{"compound": "Co(0001) on Al-ended AlB2(10−14) (aluminium diboride structure)", "method": "ML-r²SCAN+rVV10", "remark": "this method failed a lab check", "ideal work of separation (W_sep) [J m-2]": 3.39}